Estimates for ideal, clean interfaces

ML-estimated r2SCAN+rVV10 gives a cubic KCl(100)/hexagonal BaAgP(101̄0) stack a separation work of 0.44 J/m2. ML-estimated r2SCAN+rVV10 predicts that an A15 Nb₃Te(111)/antifluorite Na₂O(111) stack (remark: this method failed a lab check: work of separation) has a separation work of 1.81 J/m2. ML-estimated r2SCAN+rVV10 predicts that I4/mmm WSi2(110) on P-6m2 ZrTe(10-10) has a separation work of 1.2 J/m2. ML-estimated r2SCAN+rVV10 predicts that a L12 NbRh₃(110)/A15 Nb₃Te(110) stack has a separation work of 6.26 J/m2.